Output of a DFT surrogate for known or invented materials (not calculations)

With ML-r2SCAN meta-GGA, we obtain for amorphous La62P31Y7 oxide (remark: a learned potential made the glass) a static dielectric constant of 17.4.
Calculations on a-Zn₀.₆Mg₀.₂₄Sn₀.₁₆O₁.₁₆ with ML-r2SCAN meta-GGA (remark: a learned potential made the glass) yield a static dielectric constant of 12.6.
Calculations on a-Ba₀.₆₃Zn₀.₃₇O with ML-r2SCAN meta-GGA (remark: a learned potential made the glass) yield a static dielectric constant of 16.1.
With ML-r2SCAN meta-GGA, we obtain for a-Ge₀.₅₅As₀.₀₄Te₀.₄₁ (remark: a learned potential made the glass) a static dielectric constant of 29.6.
Calculations on amorphous In65Zn22Cr11Ga2 oxide with ML-r2SCAN meta-GGA (remark: a learned potential made the glass) yield a static dielectric constant of 16.0.
With ML-r2SCAN meta-GGA, we obtain for amorphous Al85Sn9Si6 oxide (remark: a learned potential made the glass) a static dielectric constant of 9.0.
Calculations on a-Ag₀.₂₄S₀.₇₆ with ML-r2SCAN meta-GGA (remark: a learned potential made the glass) yield a static dielectric constant of 13.8.
Calculations on amorphous silicon lanthanum calcium oxynitride (La/(Si+La+Ca) = 0.34, Ca/(Si+La+Ca) = 0.08, N/(N+O) = 0.35) with ML-r2SCAN meta-GGA (remark: a learned potential made the glass) yield a static dielectric constant of 14.3.